Machine-learning estimates, not calculations

formula	functional	remark	work of separation [J/m^2]
TiAlN$_2$(001) [P4/mmm] [rock salt (100)] on ZrN(100) [Fm-3m]	estimated r2SCAN+rVV10	-	1.6
Bi(0001) [R-3m] on Hf(0001) [P6$_3$/mmc]	estimated r2SCAN+rVV10	-	1.5
Co(0001) deposited on CaTiO$_3$(001)	estimated r2SCAN+rVV10	this method failed a lab check: a work of adhesion's change between two substrates	1.2
Hf$_2$Si(211) [I4/mcm] on Co$_2$FeAl(111) [Fm-3m]	estimated r2SCAN+rVV10	-	4.5
HfW$_2$(111) [Fd-3m] on Si$_2$N$_2$O(100) [Cmc2$_1$]	estimated r2SCAN+rVV10	this method failed a lab check: work of separation	4
Cu$_3$Au(111) deposited on KTaO$_3$(110)	estimated r2SCAN+rVV10	this method failed a lab check: a work of adhesion's change between two substrates	0.9
Hf$_5$Te$_4$(100) [I4/m] on Pd$_4$Se(100) [P-42$_1$c]	estimated r2SCAN+rVV10	-	2.5
TbZn(100) [Pm-3m] on ZnAl$_2$O$_4$(100) [Fd-3m]	estimated r2SCAN+rVV10	this method failed a lab check: work of separation	3.5
Cr$_3$C$_2$(001) [Pnma] on ThP(100) [Fm-3m]	estimated r2SCAN+rVV10	-	2.8
In(101) [I4/mmm] on ZrSiO$_4$(100) [I4$_1$/amd]	estimated r2SCAN+rVV10	this method failed a lab check: work of separation	0.6
Pmmn Cu3Al(001) on Pm-3n Nb3Au(100)	estimated r2SCAN+rVV10	-	3.5
Ir$_2$Si(001) [Pnma] on NbP(103) [I4$_1$md]	estimated r2SCAN+rVV10	-	3.1
Ag(100) [Fm-3m] on Sr$_3$P$_4$(010) [Fdd2]	estimated r2SCAN+rVV10	this method failed a lab check: work of separation	1
I4/mcm V5Si3(100) on I4/mmm Li2CN2(101)	estimated r2SCAN+rVV10	this method failed a lab check: work of separation	1.2
P4/mmm K2PtCl4(111) deposited on I-42d ZnSiAs2(110)	estimated r2SCAN+rVV10	-	0.3
Pnma PtSi(100) on P4/mmm FePd(001)	estimated r2SCAN+rVV10	-	4